Estimates from a network trained on simulations for real and hypothetical materials

* BaInGaS₄ in P1̄: ML-r2SCAN meta-GGA distance to the next conduction band 0.47 eV
* Ra₃PuSe₂S₃ in P2₁/m: ML-r²SCAN+rVV10 distance to the next conduction band 0.04 eV
* Rb2NaPBr6 in P-3m1: ML-r²SCAN+rVV10 distance to the next conduction band 0.79 eV
* ordered CaTe₀.₅S₀.₅ in R3̄m: ML-r²SCAN+rVV10 distance to the next conduction band 2.20 eV
* In₂HgBrCl₇ in P6₃/mmc: ML-r²SCAN+rVV10 distance to the next conduction band 0.39 eV
* N₂H₆Se₂ in Fdd2: ML-r²SCAN+rVV10 distance to the next conduction band 0.71 eV
* Al4SnS7 in Pmn21: ML-r2SCAN meta-GGA distance to the next conduction band 0.02 eV
* HgInGaTe2Se2 in P1: ML-r²SCAN+rVV10 distance to the next conduction band 1.18 eV
* La₂Hf₂O₅Po₂ in P2₁/m: ML-r²SCAN+rVV10 distance to the next conduction band 0.06 eV
* Sr₂ClBrF₂ in P4mm: ML-r²SCAN+rVV10 distance to the next conduction band 0.40 eV
* SrAlOF₃ in P2₁/c: ML-r2SCAN meta-GGA distance to the next conduction band 1.43 eV
* K3Rb2Br5 in C2/m: ML-r²SCAN+rVV10 distance to the next conduction band 1.46 eV
* Cr₃MoH₈O₁₆ in Cmce: ML-r²SCAN+rVV10 distance to the next conduction band 0.00 eV
* KAcTe2 in R-3m: ML-r²SCAN+rVV10 distance to the next conduction band 2.03 eV
* C₁₀H₁₂N₄O₅S₂V in C2/c: ML-r²SCAN+rVV10 distance to the next conduction band 0.02 eV
* Se22H30FeO4 in P-1: ML-r²SCAN+rVV10 distance to the next conduction band 0.30 eV